formula & space group & method & result \\
\hline
(110)-oriented orthorhombic CoScHf2N4 surface & Imma & ML-r2SCAN & work function 2.76 eV \\
(001)-oriented orthorhombic Ni3AuO4 surface & Cmmm & ML-r2SCAN+rVV10 & surface energy 1.18 J/m² \\
V(110) on Sr-ended SrZrO3(101) (orthorhombic perovskite structure) & - & ML-r2SCAN+rVV10 with HSE06 band edges & electron barrier 0.79 eV \\
tetragonal HfPt5Pd & P4/mmm & ML-r2SCAN & shear modulus 85 GPa \\